These calculated values have been blurred a little, so none is exact

monoclinic hafnium oxide in P21/c, O vacancy neighboring La substituting for Hf
functional: approximate HSE06
binding energy of the complex for La_Hf[1-] + V_O[2+] ⇌ (La_Hf–V_O)[1+] (positive if bound): 1.06 eV

4H-silicon carbide, F substituting for C neighboring a C-on-Si antisite defect
functional: approximate HSE06
(1+/0) donor level above the valence band: 2.22 eV